ordered Li2Te0.75S0.25 (Aea2, orthorhombic), (111)-oriented surface
functional: ML-r²SCAN
surface energy σ: 0.3 J/m^2